Predictions of a model fitted to DFT for possibly hypothetical materials:

(20-1)-oriented BiSc$_{3}$S$_{6}$ surface (P2$_{1}$/m)
functional: ML-r²SCAN+rVV10
IP: 5.69 eV

Cu$_{2}$Cd$_{2}$O$_{5}$ (R-3m)
functional: ML-DFT-HSE06
predicted bandgap: 1.28 eV

Fe$_{2}$SnGa (P4/mmm)
functional: ML-DFT-r2SCAN
bulk modulus K: 104 GPa

(001)-oriented Ba$_{2}$ZnO$_{3}$ surface (Immm)
functional: ML-DFT-r2SCAN
IP: 2.58 eV

SrIn2Se2S2 (Cccm)
functional: ML-r²SCAN and r²SCAN+rVV10
ε(0): 10.4

ReGe2 (I4/mcm), (110) surface
functional: ML-RPBE
ΔE_O (RPBE): 0.22 eV

Li$_{2}$TiTlReO$_{8}$ (P4/mmm), neutral V$_{\mathrm{O}}$ defect, O-rich
functional: ML-DFT-r2SCAN
defect formation enthalpy ΔH$_{f}$: 1.00 eV

LaPt$_{2}$(110) (Fd-3m)/CdSe(110) (F-43m) contact
functional: ML-r²SCAN+rVV10 with HSE06 band edges
remark: this method failed a lab check
electron barrier height: -0.16 eV